Surrogate-model predictions

Task: estimate the estimated HSE06 result for the B_Ga substitutional defect next to Sb on the In sublattice in CuAu-I ordered InGaAs2 (an ordered alloy).
Answer: binding energy for E_F pinned at the valence band's top -0.04 eV

Q: What does ML-predicted r2SCAN give for the W interstitial carrying total charge +3 in garnet Y3Al5O12?
A: The kinetic barrier to long-range diffusion is 1.44 eV.

Task: estimate the ML-predicted HSE06 result for Ag replacing a Ge atom paired with a K_i interstitial in germanium.
Answer: binding energy associated with Ag_Ge(-2) + K_i(+1) → Ag_Ge–K_i(-1) 0.82 eV

Task: estimate the ML-estimated HSE06 result for a vacancy on the oxygen sublattice paired with interstitial vanadium in alpha-SnO (remark: shallow levels aren't counted).
Answer: transition level ε(+/2+) measured from the VBM 0.54 eV

Task: estimate the estimated HSE06 result for P on Si's site next to interstitial Li in 3C-SiC.
Answer: neutral binding energy -0.53 eV

Task: estimate the ML-predicted HSE06 result for As at a site normally held by Sb as a nearest neighbour of Li substituting for Ga in zinc-blende GaSb.
Answer: binding energy (positive if they attract) (Fermi level at the valence band's top) 0.22 eV

Q: What does ML-estimated HSE06 give for Y occupying one Ga site in the first coordination shell of Cu substituting for Ga in wurtzite GaN?
A: The binding energy for all-neutral constituents is 0.17 eV.

Q: What does estimated HSE06 give for a complex of Si on the Zn site and a C_i interstitial in wurtzite ZnO?
A: The binding energy for E_F pinned at the conduction band's bottom is 0.37 eV.

Q: What does estimated HSE06 give for N substituting for Al and P at a site normally held by N side by side in wurtzite AlN in P63mc?
A: The binding energy for N_Al(+1) + P_N(0) → N_Al–P_N(+1) is 2.5 eV.

Task: estimate the surrogate HSE06 result for Fe_i in charge state +4 in TiO2 (anatase).
Answer: rate-limiting migration barrier 1.04 eV

Q: What does ML-predicted HSE06 give for a defect pair of a Ga atom occupying an Al lattice site and interstitial vanadium in alpha-Al2O3?
A: The pair binding energy (Fermi energy at the valence band edge, positive if bound) is 0 eV.

Task: estimate the estimated HSE06 result for a copper interstitial next to interstitial fluorine in diamond cubic Si in Fd-3m.
Answer: binding energy of the complex formed via Cu_i(+1) + F_i(-1) → Cu_i–F_i(0) 0.86 eV

Task: estimate the estimated r2SCAN result for interstitial S, q = -2 in rhombohedral YOF.
Answer: activation energy for migration 1.65 eV

Q: What does ML-HSE06 give for the Si-on-N substitution in the first coordination shell of one Zr atom in place of a host B atom in bulk hexagonal BN (remark: shallow levels aren't counted)?
A: The transition level for 0/-1 relative to the VBM is 4.74 eV.

Task: estimate the ML-estimated HSE06 result for Ge on Hf's site next to Mg on Zr's site in HfZrO4 in Pc (an ordered alloy) (remark: shallow levels aren't counted).
Answer: ε(-2/-4) − E_V 4.5 eV

Task: estimate the ML-estimated HSE06 result for interstitial F in the first coordination shell of Fe at an interstitial site in hexagonal La2O3.
Answer: pair binding energy (F_i(-1) + Fe_i(+1) → F_i–Fe_i(0)) 0.38 eV